ML-r2SCAN+rVV10 with HSE06 band edges predicts that Ta(110)/fluorite-structured SrF2(110) has a ΦBn of 2.50 eV.